Estimates, from a fitted model

# ML-estimated Young's modulus [GPa]; ML-estimated Debye temperature [K]; ML-estimated mean atomic volume [Å³]; ML-estimated highest optical phonon frequency [cm⁻¹]
CaCo$_{1.469}$Ni$_{0.1173}$Ir$_{0.2737}$As$_{2}$ 110 264 16.89 289
TiAg$_{2}$ 112 277 16.91 240
TaNbFe2O8 213 502 11.20 847
Mn$_{3}$NO 202 480 11.02 606
Ti$_{0.17}$Ta$_{0.79}$V$_{0.036}$Zr$_{0.004}$C (space group Fm-3m) 515 625 10.89 726
Ho$_{2}$Yb$_{2}$Tm$_{2}$Si$_{6}$O$_{21}$ 191 485 12.59 1066
Tm$_{3}$Zr$_{3}$NbO$_{13}$ 204 470 12.35 835
MnCdGe 97 271 18.13 237
Ti$_{0.88}$B$_{3.12}$ 509 1188 8.17 1020
tetragonal YMn2C2 (space group I4/mmm) 192 488 12.30 711
Sn$_{0.9966}$Te$_{0.92}$Se$_{0.08}$ (space group Fm-3m) 61 201 31.4 51.7
CaTe$_{2}$H$_{13}$N$_{3}$ 20.2 239 13.03 3076
YHfTiNbPtC$_{5}$ 300 493 12.18 814
Fe2MnPd 158 352 13.58 262
Ti$_{0.7}$W$_{0.3}$S 212 444 15.52 402
RuPb 126 211 20.1 197
CuZnN (space group P6$_{3}$/mmc) 147 380 11.88 550
Ta$_{4.952}$Si$_{2.7648}$C$_{0.1152}$Cr$_{0.168}$ 315 388 15.63 480
Hf1.46Co2Sn1.54 208 355 16.93 258
AlFe3N 327 583 10.35 634
Nd$_{2}$Nb$_{3}$Rb$_{9}$Y$_{7}$ (space group P-6) 14.2 118 46.1 197
NaCaSb 53 267 29.2 214
Ti$_{0.38}$V$_{0.09}$Ta$_{0.53}$C$_{0.9}$N$_{0.1}$ 472 606 10.81 794
Nb4MgN3 316 499 12.22 592